Predictions of a model fitted to DFT for real and hypothetical materials.

We ran ML-DFT-r2SCAN on amorphous Co70Nb13Fe17 (remark: a learned potential made the glass) and found that its density ρ is 8.7 g/cm^3.
We ran ML-r2SCAN+rVV10 on melt-quenched amorphous Si₀.₆₁Al₀.₂₁Bi₀.₁₈OxNy (N/(N+O) = 0.36) (remark: a learned potential made the glass) and found that its density ρ is 4.0 g/cm^3.
We ran ML-r2SCAN+rVV10 on amorphous Hf36Si34Nb19Sr11 oxide (remark: a learned potential made the glass) and found that its density ρ is 5.3 g/cm^3.
We ran ML-r2SCAN+rVV10 on amorphous Ga38Hf30Zn21Si11 oxide (remark: a learned potential made the glass) and found that its density ρ is 6.3 g/cm^3.
We ran ML-DFT-r2SCAN on melt-quenched amorphous Mg₇₆N₁₉Ni₅ (remark: a learned potential made the glass) and found that its density ρ is 2.3 g/cm^3.
We ran ML-DFT-r2SCAN on a-Fe₄₄W₅₆ (remark: a learned potential made the glass) and found that its density ρ is 15.1 g/cm^3.
We ran ML-r2SCAN+rVV10 on melt-quenched amorphous Ge₂₂Sb₃₃Te₄₅ (remark: a learned potential made the glass) and found that its density ρ is 5.8 g/cm^3.
We ran ML-r2SCAN+rVV10 on melt-quenched amorphous Se₆₉Zr₃₁ (remark: a learned potential made the glass) and found that its density ρ is 5.1 g/cm^3.
We ran ML-r2SCAN+rVV10 on amorphous La63Zr27Sb10 oxide (remark: a learned potential made the glass) and found that its density ρ is 6.0 g/cm^3.
When melt-quenched amorphous Sc₀.₅₃Ta₀.₄₇O₁.₉₇ is calculated with ML-r2SCAN+rVV10 (remark: a learned potential made the glass), the density ρ is 6.2 g/cm^3.
We ran ML-r2SCAN+rVV10 on amorphous Sn69Al18Ga7W6 oxide (remark: a learned potential made the glass) and found that its density ρ is 6.1 g/cm^3.
We ran ML-r2SCAN+rVV10 on melt-quenched amorphous As₅₅Ge₆In₁₇Se₂₂ (remark: a learned potential made the glass) and found that its density ρ is 5.2 g/cm^3.
When amorphous Ta44Hf29Zr15Bi12 oxide is calculated with ML-r2SCAN+rVV10 (remark: a learned potential made the glass), the density ρ is 8.1 g/cm^3.
We ran ML-r2SCAN+rVV10 on amorphous Si77Y23 oxynitride with 48% N (remark: a learned potential made the glass) and found that its density ρ is 3.4 g/cm^3.
We ran ML-r2SCAN+rVV10 on melt-quenched amorphous Nb₀.₆₂Hf₀.₃₈O₂.₃₁ (remark: a learned potential made the glass) and found that its density ρ is 5.9 g/cm^3.
When a-Co₉₃Y₇ is calculated with ML-DFT-r2SCAN (remark: a learned potential made the glass), the density ρ is 8.3 g/cm^3.